| formula | functional | remark | result |
|---|---|---|---|
| NaTaO3/CaSnO3 on Ba0.5Ca0.5HfO3(001) | an ML model of a dielectric-dependent hybrid with spin–orbit coupling | this method failed a lab check | CBO (CaSnO<sub>3</sub> − NaTaO<sub>3</sub>) -0.1 eV |
| β-Al1.5In0.5O3/β-Al0.75Ga1.25O3 on β-Al0.5Ga1.5O3(−201) | an ML model of a dielectric-dependent hybrid with spin–orbit coupling | this method failed a lab check | CBO (β-Al<sub>0.75</sub>Ga<sub>1.25</sub>O<sub>3</sub> − β-Al<sub>1.5</sub>In<sub>0.5</sub>O<sub>3</sub>) -0.4 eV |
| YInO<sub>3</sub>/LaScO<sub>3</sub> interface grown on KTaO<sub>3</sub>(001) | an ML model of a dielectric-dependent hybrid with spin–orbit coupling | this method failed a lab check | CBO (LaScO<sub>3</sub> − YInO<sub>3</sub>) 1.3 eV |
| K0.5Na0.5TaO3/Ba0.5Pb0.5TiO3 on LaAlO3(001) | an ML model of a dielectric-dependent hybrid with spin–orbit coupling | this method failed a lab check | CBO (Ba<sub>0.5</sub>Pb<sub>0.5</sub>TiO<sub>3</sub> − K<sub>0.5</sub>Na<sub>0.5</sub>TaO<sub>3</sub>) -0.3 eV |
| BaSnO<sub>3</sub>/LaIn<sub>0.5</sub>Sc<sub>0.5</sub>O<sub>3</sub> interface grown on SrZr<sub>0.25</sub>Sn<sub>0.75</sub>O<sub>3</sub>(001) | an ML model of a dielectric-dependent hybrid with spin–orbit coupling | this method failed a lab check | CBO (LaSc<sub>0.5</sub>In<sub>0.5</sub>O<sub>3</sub> − BaSnO<sub>3</sub>) 3.6 eV |
| LaScO<sub>3</sub>/Bi<sub>0.5</sub>La<sub>0.5</sub>ScO<sub>3</sub> interface grown on Ba<sub>0.5</sub>Pb<sub>0.5</sub>Zr<sub>0.5</sub>Ge<sub>0.5</sub>O<sub>3</sub>(001) | an ML model of a dielectric-dependent hybrid with spin–orbit coupling | this method failed a lab check | CBO (La<sub>0.5</sub>Bi<sub>0.5</sub>ScO<sub>3</sub> − LaScO<sub>3</sub>) -1.6 eV |
| β-Al<sub>0.25</sub>In<sub>0.5</sub>Ga<sub>1.25</sub>O<sub>3</sub>/β-Ga<sub>2</sub>O<sub>3</sub> interface grown on β-Al<sub>1.25</sub>Ga<sub>0.75</sub>O<sub>3</sub>(010) | an ML model of a dielectric-dependent hybrid with spin–orbit coupling | this method failed a lab check | CBO (β-Ga<sub>2</sub>O<sub>3</sub> − β-Al<sub>0.25</sub>In<sub>0.5</sub>Ga<sub>1.25</sub>O<sub>3</sub>) 0.4 eV |
| KTaO<sub>3</sub>/LaSc<sub>0.5</sub>Al<sub>0.5</sub>O<sub>3</sub> interface grown on Ba<sub>0.5</sub>Pb<sub>0.5</sub>TiO<sub>3</sub>(001) | an ML model of a dielectric-dependent hybrid with spin–orbit coupling | this method failed a lab check | CBO (LaAl<sub>0.5</sub>Sc<sub>0.5</sub>O<sub>3</sub> − KTaO<sub>3</sub>) 2.7 eV |